A fitted model's guesses for known or invented materials (not simulated directly):

Compound; Symmetry; System; Theory; Remark; Result
Mo(110) on a Ti-terminated Ti₃SiC₂(0001) substrate; -; -; ML-r2SCAN+rVV10; this method failed a lab check; ideal work of separation 5.01 J/m^2
ZnAg2ZrF8; I-4; -; ML-r2SCAN; -; static k value 13.5
Sr5Sb2O2; P4/mmm; -; ML-r2SCAN; -; r2SCAN electronic dielectric constant 6.63
a-ZrO₂ covered by HfY, with 7 interfacial O atoms per nm²; -; -; ML-r2SCAN; "a learned potential made the glass; this method failed a lab check"; effective work function 3.50 eV
Sc3GeN2; P63/mmc; -; ML-PBEsol; -; intrinsic resistivity at 300 K 22.7 μΩ-cm
Na0.5Ag0.5TaO3/LaGa0.5In0.5O3 on BaTiO3(001); -; -; an ML model of a dielectric-dependent hybrid + spin-orbit coupling; this method failed a lab check; barrier height for electrons going from Na₀.₅Ag₀.₅TaO₃ to LaGa₀.₅In₀.₅O₃ 1.36 eV
AcZr₃UPSe₁₁; P1̄; -; ML-r2SCAN+rVV10; -; effective mass of electrons 7.9 m₀
CaY3O2Mn2; C2/m; (101) surface; ML-r2SCAN; -; vacuum work function 2.91 eV
SrTi₁₀O₂₀; P1̄; -; ML-r2SCAN+U; -; effective mass of electrons 9.5 m₀
interface of InₓAl₁₋ₓP (x = 0.5) with GaAs₁₋ₓPₓ (x = 0.4375) on AlAs₀.₈₇₅Sb₀.₁₂₅(001); -; -; ML-HSE06 + spin-orbit coupling; this method failed a lab check; barrier height for holes going from In₀.₅Al₀.₅P to GaAs₀.₅₆₂₅P₀.₄₃₇₅ -0.67 eV
scheelite-type LaAsO₄; -; -; ML-r2SCAN; -; static k value 14.4
Pnma TiSi(210) on R-3m Ba3P2O8(0001); -; -; ML-r2SCAN+rVV10; this method failed a lab check; ideal work of separation 0.52 J/m^2
SrTa₆Ag₃SbO₂₁; P1̄; at a temperature of 300 K; ML-r2SCAN; -; isotopically pure lattice thermal conductivity 2.20 W/(m K)
VN(100) on a CaCO₃(101̄1) substrate; -; -; ML-r2SCAN+rVV10 with HSE06 band edges; this method failed a lab check; n-SBH 3.07 eV
Y₉Sn₂Te₁₃Se; R3̄m; -; ML-r2SCAN+rVV10; -; B0 38.0 GPa
Tl₃SbS₄; Pmn2₁; -; ML-r2SCANh; -; formation energy from the elements -0.39 eV per atom
CoPd₂Pt₆; I4̄2m; -; ML-r2SCAN; -; formation energy from the elements -0.05 eV per atom
a-La₂₉.₅Al₆.₇Hf₃.₁O₆₀.₆; -; -; ML-r2SCAN+rVV10; a learned potential made the glass; ΔE_form -3.64 eV per atom
Pt(111)/SnS₂(0001) interface; -; -; ML-r2SCAN+rVV10; this method failed a lab check; ideal work of separation 1.35 J/m^2
a-Bi₁₇.₈Nb₁₃.₈Ta₂O₆₆.₃; -; -; ML-r2SCAN with HSE06's shift; "a learned potential made the glass; this method failed a lab check"; predicted optical band gap Eg from the Tauc plot 3.74 eV
a-SiAsSeS (atomic ratio Si:As:Se:S = 3:44:29:24); -; -; an ML model of a learned potential; -; specific mass 3.66 g/cm³
Ir(001) on a Ca-terminated CaSnO₃(010) substrate; -; -; ML-r2SCAN+rVV10 with HSE06 band edges; -; n-SBH 0.87 eV
MnSbO₂Cl; Cmcm; -; ML-r2SCAN+rVV10; -; formation energy from the elements -1.64 eV per atom
interface of Si₁₋ₓGeₓ (x = 0.71875) with ZnₓMg₁₋ₓSe (x = 0.875) on Ge(110); -; -; ML-HSE06 + spin-orbit coupling; this method failed a lab check; barrier height for holes going from Si₀.₂₈₁₂₅Ge₀.₇₁₈₇₅ to Zn₀.₈₇₅Mg₀.₁₂₅Se 1.49 eV